Approximate values: calculated results with some random noise added.

Note on Co migration by the interstitial mechanism in ZrSiO4 (I41/amd, zircon-type, charge +3) (remark: At the highest saddle the closed shell isn't the lowest electronic state; If the spin changes on the way, to 4 unpaired electrons, the barrier in r2SCAN could be as low as 1.07 eV; If the spin changes on the way, to 4 unpaired electrons, the barrier in HSE06 could be as low as 0.86 eV; If the spin changes on the way, to 2 unpaired electrons, the barrier in r2SCAN in the smaller cell could be as low as 1.23 eV): upper bound on the 3D migration barrier with approximate DFT (r2SCAN) is 3.8 eV.
For Mg2Si(110) grown on AgInSe2(101), we find the approximate r²SCAN+rVV10 with HSE06 band edges valence band offset Ev(film) − Ev(substrate) to be about 0.8 eV.
In the case of a nearest-neighbor N_O–Ca_Al pair in α-Al2O3, the lowest energy found at a separation of 3.43 Å relative to the nearest-neighbor pair (charge state -2) from approximate DFT (r2SCAN) is -0.8 eV.
The entry for Ge on (111) Si with Al substitution for either Ge or Si at the interface (1.95×10¹⁴ cm⁻²) records the approximate DFT (r2SCAN) interface segregation energy E_seg with respect to bulk Si as -0.6 eV.
Turning to Rh with Cl in solid solution (650 K), the approximate DFT (r2SCAN) strongest segregation energy amounts to about -1.7 eV.
For reference, the approximate r²SCAN+rVV10 with HSE06 band edges valence band offset Ev(bottom layer) − Ev(top layer) for a vertical BiOI/MoSi2N4 heterostructure of monolayers (remark: this method failed a lab check: barrier for holes) is 0.8 eV.
We consider the InGaP (81.25% In)/InAsP (75% P) heterojunction, pseudomorphic on InP(001), for which the approximate HSE06 + spin-orbit coupling valence band offset Ev(first layer) − Ev(second layer) is about -0.23 eV.
The entry for a vertical phosphorene/BiOBr heterostructure of monolayers (remark: this method failed a lab check: barrier for holes) records the approximate r²SCAN+rVV10 with HSE06 band edges valence band offset Ev(bottom layer) − Ev(top layer) as about -2.48 eV.
Note that the approximate DFT (r2SCAN) metastable ε(0/-) − Ev for Mg on Hf's site next to Ti on Hf's site in HfZrO4 (Pc, an ordered alloy) is 0.3 eV.
